Estimates from a network trained on simulations for known or invented materials (not calculations):

cubic CoIn$_{3}$S$_{4}$ (100) (P-43m, #215) by ML-r2SCAN+rVV10 => IP 5.13 eV
rhombohedral Al$_{2}$CaO$_{6}$Th (0001) (R32, #155) by ML-DFT-r2SCAN => IP 5.23 eV